Surrogate-model predictions for known or invented materials (not simulated directly)

Formula	Symmetry	Theory	Result
Ca2ZnAs2	Cmc21	ML-DFT-r2SCAN	optical dielectric constant 9
Dy2O3	P32	ML-DFT-r2SCAN	clamped-ion permittivity ε∞ computed with the r2SCAN functional 4.0
Si5As6O25	P6422	ML-DFT-r2SCAN	clamped-ion permittivity ε∞ computed with the r2SCAN functional 2.6
Pd4K10O23F2	P1	ML-DFT-r2SCAN	optical dielectric constant 3.4
magnesium metavanadate	Amm2	ML-PBE0	optical dielectric constant 3.0
Pr2SiW3O14	Pmc21	ML-DFT-HSE06	optical dielectric constant 3.8
Sr2Sc2O5	C2/m	ML-DFT-r2SCAN	optical dielectric constant 3.6
YGe3N3	P6322	ML-DFT-HSE06	optical dielectric constant 8
Ba3ScN3	P63/m	ML-DFT-r2SCAN	optical dielectric constant 6.8
HgZn6S7	C2	ML-DFT-r2SCAN	clamped-ion permittivity ε∞ computed with the r2SCAN functional 5.8
Tl2GeS4	P-1	ML-DFT-r2SCAN	clamped-ion permittivity ε∞ computed with the r2SCAN functional 6.4
ScAs3S6	P21	ML-DFT-HSE06	optical dielectric constant 7.2
CuNbO4	Imma	ML-DFT-r2SCAN	clamped-ion permittivity ε∞ computed with the r2SCAN functional 7.9
NiGe2O5	Cmce	ML-DFT-r2SCAN	clamped-ion permittivity ε∞ computed with the r2SCAN functional 4.0
CuTaO3	Pnma	ML-DFT-HSE06	optical dielectric constant 6.0
LaOF	R3	ML-DFT-r2SCAN	clamped-ion permittivity ε∞ computed with the r2SCAN functional 3.4
Hf3VNi4O11	P-1	ML-DFT-HSE06	optical dielectric constant 4.6
Tl2Cu2SnS4	Fmm2	ML-DFT-r2SCAN	clamped-ion permittivity ε∞ computed with the r2SCAN functional 10
Cs14Ta7Tl2SbF48	P-43m	ML-r²SCAN+rVV10 and HSE06	optical dielectric constant 2.2
LiScTe2	R-3m	ML-HSEsol	optical dielectric constant 8
Sr6LuAl(BO3)6	R-3	ML-r²SCANh	optical dielectric constant 2.9
Lu3GaPb4O10	P-3m1	ML-DFT-HSE06	optical dielectric constant 4.8
RaYON	Pca21	ML-DFT-r2SCAN	optical dielectric constant 4.8
MgTiMoO6	P3	ML-DFT-HSE06	optical dielectric constant 4.7
CrO3	P4/ncc	ML-DFT-r2SCAN	clamped-ion permittivity ε∞ computed with the r2SCAN functional 4.1
K2MgCl4	Fd-3m	ML-DFT-r2SCAN	clamped-ion permittivity ε∞ computed with the r2SCAN functional 2.3
GaCrMo2O8	Cm	ML-r²SCAN+U and HSE06	optical dielectric constant 5.3
Na3PSe3Te	Cm	ML-DFT-r2SCAN	optical dielectric constant 5.0
Ca3LaRhO6	R-3c	ML-DFT-HSE06	optical dielectric constant 4.3
ruthenium disulphide	Pa-3	ML-DFT-HSE06	optical dielectric constant 12
Cs5Li9Sb2Cl20	Cmcm	ML-DFT-r2SCAN	optical dielectric constant 2.9
K2Sn2P20Se5S3	P-1	ML-DFT-HSE06	optical dielectric constant 6.4